Within ML-DFT-HSE06, Pd(O2)Cl2 (space group P-1) is found to have a predicted electronic band gap of 2.2 eV.
Within ML-DFT-HSE06, trigonal YZn2NbN4 (space group P3121) is found to have a predicted electronic band gap of 3.1 eV.